# Surrogate-model predictions for materials that may not exist

Mg5Hg2Al (space group I4/mcm), (001) surface by ML-r2SCAN meta-GGA => workfunction 3.86 eV
NW4Zn3 (space group P4/mmm), (100) surface by ML-r2SCAN meta-GGA => workfunction 4.43 eV
Fe12CN2(10-11) surface (space group P312, no. 149) by ML-GGA-PBEsol => workfunction 4.36 eV
MoCoC (space group Pnma), (013) surface by ML-r2SCAN meta-GGA => workfunction 4.44 eV